ML-r2SCAN gives Ag6Mg6Ca [#71] an elastic modulus c12 of 43 GPa.

ML-r2SCAN predicts that AlSi [#12] has an elastic modulus c12 of 54 GPa.

ML-r2SCAN predicts that Au5Pt4Pd4Cu2Nb5 [#123] has an elastic modulus c12 of 151 GPa.

ML-r2SCAN predicts that In2Ga9Nb [#123] has an elastic modulus c12 of 57 GPa.

ML-r2SCAN gives BaCu2NaS4 [P-42m] an elastic modulus c12 of 41 GPa.

ML-r2SCAN gives Pd2IrNiGa4 [#187] an elastic modulus c12 of 143 GPa.

ML-r2SCAN+U gives YV4CrO13 [P-3m1] an elastic modulus c12 of 65 GPa.

ML-r2SCAN+rVV10 predicts that BiSc4PSe2 [#10] has an elastic modulus c12 of 43 GPa.

ML-r2SCAN gives AlZn2PdCa [#44] an elastic modulus c12 of 52 GPa.

ML-r2SCAN predicts that Mg2Cd8Sn6PIr [Fm-3m] has an elastic modulus c12 of 48 GPa.

ML-r2SCAN predicts that Au5AgSi [#123] has an elastic modulus c12 of 119 GPa.

ML-r2SCAN+rVV10 gives AlGaMgS4 [#82] an elastic modulus c12 of 31 GPa.

ML-r2SCAN predicts that Au6ZrSc [#123] has an elastic modulus c12 of 121 GPa.

ML-r2SCAN predicts that Pd2ReTa [#38] has an elastic modulus c12 of 202 GPa.

ML-r2SCAN+rVV10 gives SrYAgTe2Se [Cmcm] an elastic modulus c12 of 32 GPa.

ML-r2SCAN gives CuNi4Y2Ge3 [#115] an elastic modulus c12 of 77 GPa.

ML-r2SCAN predicts that ZnOs2Ti3 [#123] has an elastic modulus c12 of 119 GPa.

ML-r2SCAN predicts that CuMnTi6 [#139] has an elastic modulus c12 of 87 GPa.

ML-r2SCAN+rVV10 gives Tb10B2Br15 [P-1] an elastic modulus c12 of 13 GPa.

ML-r2SCAN predicts that yttrium(III) nitride [#225] has an elastic modulus c12 of 78 GPa.

ML-r2SCAN+rVV10 gives AuLaS2 [#166] an elastic modulus c12 of 32 GPa.

ML-r2SCAN+U gives CoSc2O4 [Fd-3m] an elastic modulus c12 of 131 GPa.

ML-r2SCAN gives RbNa7As7PH24 [Pnma] an elastic modulus c12 of 7 GPa.

ML-r2SCAN predicts that Ba2AsGe2 [#13] has an elastic modulus c12 of 23 GPa.

ML-r2SCAN+rVV10 predicts that NaYO2 [#11] has an elastic modulus c12 of 63 GPa.

ML-r2SCAN gives PtMn2Ti [#40] an elastic modulus c12 of 84 GPa.

ML-r2SCAN gives ZrLa7 [#225] an elastic modulus c12 of 23 GPa.

ML-r2SCAN+rVV10 and r2SCAN gives wurtzite-stannite SnHgAg2S4 an elastic modulus c12 of 49 GPa.

ML-r2SCAN gives FeRh5Te8 [#216] an elastic modulus c12 of 65 GPa.

ML-r2SCAN predicts that BiRh5Zr [#139] has an elastic modulus c12 of 129 GPa.

ML-r2SCAN predicts that Cu2FeMg3Y3 [#189] has an elastic modulus c12 of 43 GPa.

ML-r2SCAN+U predicts that Cd2Fe2SeO5F4 [Pnma] has an elastic modulus c12 of 67 GPa.